Please note that all values here are machine-learned estimates of the indicated method's results, not actual calculations or measurements. Some random noise has been added.

Entry for Si occupying one Sr site and the Cl_i defect on neighbouring sites in tetragonal SrTiO3: ML-HSE06 pair stabilization energy (energy saved by combining two neutral defects into a neutral complex) = 6.5 eV.
According to ML-HSE06, the defect binding energy (pair and separate parts all uncharged, positive means bound) for a substitutional H atom with substitutional vanadium on the C site as its nearest neighbour in C equals 8.70 eV.
The value we adopt for the ML-HSE06 pair binding strength (energy by which the neutral pair lies below its separate neutral constituents) of S on the Se sublattice adjacent to an extra Cl atom on the monolayer in monolayer MoSe2 is about 0.68 eV.
ML-HSE06 | the 1NN complex of a vacancy on the Ga sublattice with W at a site normally held by Ga in zinc-blende GaAs | neutral-pair binding energy (positive when the pair is more stable than its separate neutral parts) | 0.6 eV
In ML-HSE06, the pairing energy (isolated neutral defects minus neutral pair, positive if bound) associated with vanadium occupying one Ti site paired with Zr substituting for Ti at nearest-neighbour distance in TiO2 (I41/amd) is 1.1 eV.
The ML-HSE06 result for the neutral-pair binding energy (positive when the pair is more stable than its separate neutral parts) of the nearest-neighbour configuration of Ba on the Si sublattice and C occupying one N site in Si3N4 is 0.5 eV.
Checked the ML-HSE06 pair binding strength (energy by which the neutral pair lies below its separate neutral constituents) for substitutional Sb on the O site immediately neighbouring In substituting for Zr in HfZrO4 (Pc) and got 2.3 eV.
Evaluating the defect-defect binding energy for one Mn atom in an interstitial position and Li on the Si sublattice side by side in 4H-SiC (remark: all defects neutral) with ML-HSE06 gives about 5.5 eV.
If ML-HSE06 is used for a defect pair in zinc-blende ZnSe with Cd on the Zn sublattice next to Ge on the Zn sublattice, the resulting binding energy (separated minus paired, all defects neutral) is 0.8 eV.
In ML-HSE06, the pairwise binding energy associated with the Ru interstitial next to a single Be atom replacing Zn in ZnS (F-43m) (remark: all defects neutral) is 0.9 eV.
Here the pair binding energy (neutral charge states, negative if unbound) for 3C-SiC with interstitial Zn sitting right next to interstitial Cu is given by ML-HSE06 as 0.75 eV.
According to ML-HSE06, the neutral complex binding energy for the Cl-on-O substitution immediately neighbouring a single Ti vacancy in SrTiO3 (I4/mcm) equals 4.66 eV.
